Fdd2 Sr3As4(110) on Pmna PdP2O6(010)
functional: ML-r2SCAN+rVV10
remark: this method failed a lab check
work of separation: 1.37 J m-2

amorphous 59.8Sc$_2$O$_3$·36.1SiO$_2$·4.1Ta$_2$O$_5$
functional: ML-HSE06
remark: a learned potential made the glass
estimated E$_g$ including tail states: 5.29 eV

a-Zn$_{0.82}$Ti$_{0.18}$O$_{0.472}$N$_{0.472}$
functional: ML-r2SCAN with HSE06's shift
remark: a learned potential made the glass; this method failed a lab check
estimated Tauc-plot optical bandgap: 2.40 eV

Rb2Pd3Se4 [Fmmm]
functional: ML-r2SCAN and r2SCAN+rVV10
static dielectric constant: 10.4

Y$_3$In$_4$GaN$_8$ [P2], vacant N site
functional: ML-DD-RSH-CAM
remark: further charges may be stable
(+/0) defect level above the top of the valence band: 1.91 eV

a-Si$_6$As$_{17}$Se$_{77}$
functional: an ML model of a learned potential
ρ: 3.98 g/cc

1L-MoSSe (Se side down) supported on HfSiS
functional: ML-r2SCAN+rVV10
ideal work of separation (unrelaxed): 0.30 J m-2

La$_{30}$B$_7$Sb$_{22}$S$_5$ [P1]
functional: ML-r2SCAN+rVV10
K$_0$: 63 GPa

C13H15CdI2N5 [P-1], (-112) surface, from the bulk band edges
functional: ML-r2SCAN
IP: 5.81 eV

a-Si$_{0.54}$Hf$_{0.31}$Ca$_{0.15}$O$_{1.637}$N$_{0.142}$
functional: ML-r2SCAN+rVV10
remark: a learned potential made the glass
ρ: 4.64 g/cc

Sr(111) on RuO2(110) (rutile structure)
functional: ML-r2SCAN+rVV10
remark: this method failed a lab check
work of separation: 3.41 J m-2

Nb4GaB2P [P-6m2]
functional: ML-r2SCAN
formation enthalpy: -0.75 eV per atom

1L-WSSe (Se side down) supported on IrTe$_2$
functional: ML-r2SCAN+rVV10
ideal work of separation (unrelaxed): 0.31 J m-2

Ba2Ag3Zn2 [Cmcm]
functional: ML-r2SCAN
formation enthalpy: -0.22 eV per atom

Sc$_5$Te$_4$Se [C2/m]
functional: ML-PBEsol
modulus of rigidity: 35.8 GPa

In$_{0.1875}$Ga$_{0.8125}$As$_{0.5}$P$_{0.5}$/In$_{0.125}$Al$_{0.625}$Ga$_{0.25}$As$_{0.4375}$Sb$_{0.5625}$ heterojunction, pseudomorphic on GaAs(110)
functional: ML-HSE06 + spin-orbit coupling
remark: this method failed a lab check
valence band step from In$_{0.125}$Al$_{0.625}$Ga$_{0.25}$As$_{0.4375}$Sb$_{0.5625}$ to In$_{0.1875}$Ga$_{0.8125}$As$_{0.5}$P$_{0.5}$: -0.75 eV

amorphous Zr44La31Si25 oxynitride with 47% N
functional: ML-r2SCAN
remark: a learned potential made the glass
total dielectric constant (electronic + ionic): 23.1

Ca$_4$Co$_3$Te$_3$Pb$_2$O$_{18}$ [C2]
functional: ML-r2SCAN+U
formation enthalpy: -1.93 eV per atom

CsGdZnTe$_3$ [Cmcm]
functional: ML-r2SCAN+rVV10
isotope-pure κ$_{ph}$ at T = 300 K, averaged over directions (BTE, r2SCAN): 1.08 W/(m·K)

LiSmO$_2$ [P3]
functional: ML-r2SCAN
formation enthalpy: -3.06 eV per atom

ZrSi$_2$N$_4$ [Cmce]
functional: ML-r2SCAN
formation enthalpy: -1.32 eV per atom

a-HfO$_2$ with a Nb$_3$Al overlayer
functional: ML-r2SCAN
remark: a learned potential made the glass; this method failed a lab check
Φ$_m$,eff: 3.70 eV

RhPSe [P2$_1$3], C-for-Se substitution, under the most favorable growth conditions for the defect
functional: ML-r2SCAN with HSE06 band edges
remark: further charges may be stable
ΔH$_f$ (E$_F$ = E$_{VBM}$ + E$_g$/2): 3.98 eV

Hf$_{12}$Zr$_4$Mn$_{12}$In$_3$Sn [Pmmm]
functional: ML-r2SCAN
formation enthalpy: -0.17 eV per atom